Estimated by a model fitted to DFT

estimated r2SCAN+rVV10 predicts that TiB(001) [Pnma] on GaO2H(100) [Pnma] (remark: this method failed a lab check: work of separation) has an ideal work of separation (W_sep) of 1.45 J/m2.